# Predictions of a model fitted to DFT for possibly hypothetical materials

[ML-r²SCAN] trigonal Ti2Tl2C(01-13) surface (P-3m1, No. 164): E_surf = 1.03 J m-2
[ML-r²SCAN+rVV10] rhombohedral CdCl2(0001)/rhombohedral KDyS2(0001) interface (remark: this method failed a lab check): work of interfacial separation = 0.21 J m-2
[ML-r²SCAN] Zr3Mo8SiO32 (C2): r2SCAN-calculated ε_inf = 3.99
[ML-r²SCAN] Mg2Au on InGaAs2(001): energy per unit interface area = 0.37 J m-2